Surrogate-model predictions for possibly hypothetical materials:

| crystal | symmetry | system | method | remark | result |
|---|---|---|---|---|---|
| non-crystalline GeO2–In2O3–Al2O3 (85.1 mol% GeO2, 9.2 mol% In2O3, 5.7 mol% Al2O3) | - | - | ML-r2SCAN+rVV10 | a learned potential made the glass | Young's modulus 64 GPa |
| non-crystalline Ge20P5Te75 (at.%) | - | - | ML-r2SCAN+rVV10 | a learned potential made the glass | mass density 5.35 g/cm³ |
| BiInPd2Hf2 | I-42d | - | ML-r2SCAN and r2SCAN+rVV10 | - | high-frequency relative permittivity 20.3 |
| a-HfSiO4 with a largely disordered Hf3Pt overlayer | - | - | ML-r2SCAN meta-GGA | a learned potential made the glass | unrelaxed W_sep 3.31 J/m^2 |
| NpCa2NaO6 | R3 | (10-10) facet, from the bulk band edges | ML-r2SCAN meta-GGA | - | E_vac − E_VBM 4.85 eV |
| junction between Hg0.6875Zn0.3125Se0.125Te0.875 and CdS0.1875Se0.3125Te0.5 (substrate: CdTe(110)) | - | - | ML-HSE06 with spin–orbit coupling | this method failed a lab check | conduction band offset ΔEc (positive if lower in Hg0.6875Zn0.3125Se0.125Te0.875) 0.41 eV |
| junction between InAlAs (In content 75%) and Hg0.1875Zn0.8125S0.75Te0.25 (substrate: ZnSe0.9375Te0.0625(001)) | - | - | ML-HSE06 with spin–orbit coupling | this method failed a lab check | valence band offset ΔEv (positive if lower in Hg0.1875Zn0.8125S0.75Te0.25) 0.72 eV |
| NiSb2(101) [Pnnm] contact to C(111) [Fd-3m] | - | - | ML-r2SCAN+rVV10 with HSE06 band edges | this method failed a lab check | n-type SBH 4.24 eV |
| a-Ga0.9Nb0.1O1.6 on top of MoS2 monolayer | - | - | ML-r2SCAN with hybrid band edges | a learned potential made the glass; this method failed a lab check | conduction band offset (CBO, Ga0.9Nb0.1O1.6 minus MoS2) 0.47 eV |
| InCd2AgSe4 | Pmn21 | - | ML-r2SCAN meta-GGA | - | εs 10.4 |
| Ga3Fe2F8 | P-1 | - | ML-r2SCAN+U+rVV10 and HSE06 | - | high-frequency relative permittivity 3.15 |
| amorphous Ge21Ga9Se59Si11 | - | - | ML-HSE06 hybrid DFT | a learned potential made the glass | predicted Eg excluding tail states 2.31 eV |